Surrogate-model predictions

## bixbyite O<sub>3</sub>Sc<sub>2</sub>, C<sub>O</sub>–As<sub>O</sub> pair
ML-predicted hybrid DFT (HSE06) results
remark: shallow levels aren't counted
E<sub>c</sub> − ε(5+/3+): 3.31 eV

## CuAu-I ordered As<sub>2</sub>GaIn, O<sub>As</sub>–Cl<sub>As</sub> pair, an ordered alloy
ML-predicted hybrid DFT (HSE06) results
remark: shallow levels aren't counted
E<sub>c</sub> − ε(2+/+): 0.38 eV

## beta-N<sub>4</sub>Si<sub>3</sub>, Sn<sub>Si</sub>–P<sub>Si</sub> pair
ML-predicted hybrid DFT (HSE06) results
remark: shallow levels aren't counted
E<sub>c</sub> − ε(3−/5−): 0.15 eV

## 4H-CSi, S<sub>C</sub>–Pt<sub>Si</sub> pair
estimated hybrid DFT (HSE06) results
remark: shallow levels aren't counted
E<sub>c</sub> − ε(−/2−): 0.1 eV

## diamond cubic Si in Fd-3m, Cu<sub>i</sub>–I<sub>Si</sub> pair
ML-predicted hybrid DFT (HSE06) results
remark: shallow levels aren't counted
E<sub>c</sub> − ε(+/0): 0.39 eV

## A-type La<sub>2</sub>O<sub>3</sub>, Vac<sub>O</sub>–Ta<sub>La</sub> pair
ML-estimated hybrid DFT (HSE06) results
remark: shallow levels aren't counted
E<sub>c</sub> − ε(2−/3−): 0.24 eV

## sapphire (Al<sub>2</sub>O<sub>3</sub>), Ta<sub>Al</sub>–I<sub>O</sub> pair
surrogate hybrid DFT (HSE06) results
remark: shallow levels aren't counted
E<sub>c</sub> − ε(2−/3−): 0.32 eV

## quartz (O<sub>2</sub>Si) in P3<sub>2</sub>21, Vac<sub>O</sub>–I<sub>O</sub> pair
surrogate hybrid DFT (HSE06) results
remark: shallow levels aren't counted
E<sub>c</sub> − ε(3+/+): 6.05 eV